Machine-learning estimates, not calculations

Crystal; Space group; Case; Method; Remark; Result
theta-Al2O3; -; Re on the Al sublattice and F on the O sublattice on neighbouring sites; ML-estimated HSE06; -; equilibrium binding energy at mid-gap -0.55 eV
4H-SiC; P63mc; Cl on C's site next to F on C's site; surrogate HSE06; -; neutral complex dissociation energy 1.91 eV
β-Ga2O3; -; 1NN complex of Ge occupying one Ga site with Si at a site normally held by O; ML-HSE06; -; binding energy associated with Ge_Ga(+1) + Si_O(-1) → Ge_Ga–Si_O(0) 0.96 eV
HfO2; Pca21; vacancy on the O sublattice paired with the In_Hf substitutional defect at nearest-neighbour distance; surrogate HSE06; -; neutral complex dissociation energy 4.03 eV
BN; F-43m; nearest-neighbour configuration of the Mn interstitial and the Y_B substitutional defect; ML-HSE06; -; charge-conserving binding energy for Y_B(0) + Mn_i(0) → Y_B–Mn_i(0) 0.84 eV
monoclinic ZrO2; P21/c; Li_Zr-N_O complex; ML-predicted HSE06; -; energy released by the reaction Li_Zr(-1) + N_O(+2) → Li_Zr–N_O(+1) 3.64 eV
molybdenite (MoS2); P63/mmc; interstitial N directly beside an interstitial Li atom; ML-estimated HSE06; -; binding energy of the pair in charge state +2 -0.06 eV
diamond cubic Si; Fd-3m; substitutional Ag on the Si sublattice next to Ge substituting for Si; estimated HSE06; -; binding energy in the neutral charge state 0.11 eV
β-Si3N4; -; Br on N's site next to O on N's site; ML-estimated HSE06; shallow levels aren't counted; transition level below conduction band (+1/-1) 2.03 eV